A fitted model's guesses for materials that may not exist:

We ran ML-r2SCAN with HSE06 band edges on Sr on Ag's site in BAgO2 (space group Pnma) (remark: further charges may be stable) and found that its transition level above valence band (+1/0) is 2.90 eV.
When 1L-Bi2Te3/RuAl (110) is calculated with ML-r2SCAN+rVV10 with HSE06 band edges (remark: this method failed a lab check), the electron barrier is -0.53 eV.
When the (112) surface of YPt2SiGe (space group Cmcm) is calculated with ML-DFT-r2SCAN, the work function is 4.28 eV.
When the GaN/a-B0.8P0.2O1.7 interface is calculated with ML-r2SCAN with hybrid band edges (remark: a learned potential made the glass; this method failed a lab check), the electron barrier is 4.79 eV.